Rough figures, taken from calculations and perturbed at random

monoclinic HfO2, Ca-for-Hf substitution next to a La-for-Hf substitution (Ca_{Hf}–La_{Hf}) by approximate DFT-HSE06 (remark: the host may rearrange around Ca_Hf–La_Hf(0); the host may rearrange around Ca_Hf(0); the host may rearrange around La_Hf(+2)) -> binding energy Eb (Fermi level at the host's own trapped hole's level, positive = bound) 0.37 eV
α-Al2O3 (space group R-3c), Ca on Al's site next to a vacancy of Al by approximate DFT-HSE06 (remark: Ca_Al–v_Al(+3) can rearrange into a lower defect; the host may rearrange around Ca_Al–v_Al(+3); Ca_Al–v_Al can rearrange into a lower defect; v_Al(+3) can rearrange into a lower defect; the host may rearrange around v_Al(+3); v_Al can rearrange into a lower defect) -> binding energy Eb (Fermi level at the valence band maximum, positive = bound) 0.53 eV
HfZrO4 (space group Pc), Al on Hf's site next to Mg on Hf's site, an ordered alloy by approximate DFT-HSE06 -> binding energy Eb ((Al_{Hf}–Mg_{Hf}) (q = -3) formed from Al_{Hf} (q = -1) + Mg_{Hf} (q = -2), positive = bound) -0.16 eV
hexagonal La2O3, native O interstitial next to a native O interstitial (O_{i}–O_{i}) by approximate DFT-HSE06 (remark: the host may rearrange around O_i(+2)) -> binding energy Eb (Fermi level at the host's own trapped hole's level, positive = bound) -1.26 eV
diamond cubic Si (space group Fd-3m), Ga on Si's site next to interstitial Co by approximate DFT-HSE06 -> binding energy Eb (Fermi level at the conduction band minimum, positive = bound) 0.33 eV
zinc-blende ZnSe, Li-for-Zn substitution next to a N-for-Se substitution (Li_{Zn}–N_{Se}) by approximate DFT-HSE06 -> binding energy Eb ((Li_{Zn}–N_{Se}) (q = -1) formed from Li_{Zn} (q = -1) + N_{Se} (q = -1) + h⁺, positive = bound) 0.53 eV
InGaZnO4 (space group P2/m, monoclinic), N-for-O substitution next to a Si-for-Ga substitution (N_{O}–Si_{Ga}), long-range-ordered alloy by approximate DFT-HSE06 (remark: N_O(+5) may not be converged) -> binding energy Eb (Fermi level at the valence band maximum, positive = bound) -3.19 eV
anatase TiO2 (space group I41/amd), Al on Ti's site next to interstitial H by approximate DFT-HSE06 -> binding energy Eb (neutral defects, positive = bound) 2.97 eV
wurtzite AlN (space group P63mc, hexagonal), Zn-for-Al substitution next to an Al vacancy defect (Zn_{Al}–Vac_{Al}) by approximate DFT-HSE06 (remark: Zn_Al–v_Al(-4) may not be converged; Zn_Al–v_Al can rearrange into a lower defect; v_Al can rearrange into a lower defect) -> binding energy Eb ((Zn_{Al}–Vac_{Al}) (q = -4) formed from Zn_{Al} (q = -1) + Vac_{Al} (q = -3), positive = bound) -1.16 eV
4H-SiC (space group P63mc, hexagonal), Ga-for-Si substitution next to a vanadium-for-Si substitution by approximate DFT-HSE06 -> binding energy Eb ((Ga_{Si}–vanadium_{Si}) (q = -1) formed from Ga_{Si} (q = -1) + vanadium_{Si} (q = 0), positive = bound) 0.3 eV
wurtzite GaN (space group P63mc), vacancy of Ga next to a vacancy of N by approximate DFT-HSE06 -> binding energy Eb (neutral defects, positive = bound) 3.68 eV
rock-salt MgO, B-for-Mg substitution next to an O vacancy defect (B_{Mg}–Vac_{O}) by approximate DFT-HSE06 (remark: B_Mg–v_O can rearrange into a lower defect) -> binding energy Eb ((B_{Mg}–Vac_{O}) (q = -1) formed from B_{Mg} (q = -1) + Vac_{O} (q = 0), positive = bound) 0.8 eV
zinc-blende InP (space group F-43m), Zn on In's site next to a vacancy of P by approximate DFT-HSE06 -> binding energy Eb ((Zn_{In}–Vac_{P}) (q = +2) formed from Zn_{In} (q = -1) + Vac_{P} (q = +3), positive = bound) 1.46 eV
bixbyite Y2O3, Si-for-Y substitution next to a H interstitial defect (Si_{Y}–H_{i}) by approximate DFT-HSE06 -> binding energy Eb (neutral defects, positive = bound) 3.3 eV
bixbyite In2O3, N-for-O substitution next to a F interstitial defect (N_{O}–F_{i}) by approximate DFT-HSE06 (remark: N_O–F_i(0) can rearrange into a lower defect; the host may rearrange around N_O–F_i(0); N_O–F_i can rearrange into a lower defect; F_i can rearrange into a lower defect) -> binding energy Eb (neutral defects, positive = bound) 1.43 eV
cubic GaAs, Be-for-Ga substitution next to a Mg-for-Ga substitution (Be_{Ga}–Mg_{Ga}) by approximate DFT-HSE06 -> binding energy Eb ((Be_{Ga}–Mg_{Ga}) (q = -2) formed from Be_{Ga} (q = -1) + Mg_{Ga} (q = -1), positive = bound) 0 eV